{"formula": "As4O10", "sg": "R3c", "xc": "ML-r2SCAN+rVV10", "effective mass of electrons [m_0]": 0.4}
{"formula": "BeCo2V2O8", "sg": "I41/acd", "xc": "ML-r2SCAN+U", "effective mass of electrons [m_0]": 10}
{"formula": "C5H5CaBrN3O", "sg": "C2/c", "xc": "ML-r2SCAN+rVV10", "effective mass of electrons [m_0]": 6}
{"formula": "ordered KRbPSe3", "sg": "C2/m", "xc": "ML-r2SCAN+rVV10", "effective mass of electrons [m_0]": 0.6}
{"formula": "Gd(NO3)3·6H2O", "sg": "P-1", "xc": "ML-r2SCAN+rVV10", "effective mass of electrons [m_0]": 18}
{"formula": "NP7", "sg": "P-43m", "xc": "ML-HSE06 + SOC", "effective mass of electrons [m_0]": 0.4}
{"formula": "N2O9Zr2", "sg": "P-3c1", "xc": "ML-r2SCAN+rVV10", "effective mass of electrons [m_0]": 5}
{"formula": "Cl32Cs9K3Rb5Tl15", "sg": "Cmmm", "xc": "ML-r2SCAN+rVV10", "effective mass of electrons [m_0]": 0.6}
{"formula": "FeNiSb2Zr2", "sg": "R3m", "xc": "ML-r2SCAN+rVV10", "effective mass of electrons [m_0]": 1.4}
{"formula": "Y2Zr2O2N2I3F", "sg": "P21/m", "xc": "ML-r2SCAN+rVV10", "effective mass of electrons [m_0]": 1.2}
{"formula": "FrLiO3Pb", "sg": "P2_1/m", "xc": "ML-r²SCAN", "effective mass of electrons [m_0]": 0.4}
{"formula": "Ba5Mn5O14", "sg": "Ama2", "xc": "ML-r2SCAN+U", "effective mass of electrons [m_0]": 13}